ML estimates (not first-principles results)

NaCrGe2O6 (space group C2/c, #15) by ML-r²SCAN+U => zone-center wavenumber νLO of the highest longitudinal mode 926 1/cm
GaSbSeS2 (space group P2_1/m, #11) by ML-r²SCAN+rVV10 shifted to the HSE06 gap => birefringence at a wavelength of 589 nm 0.67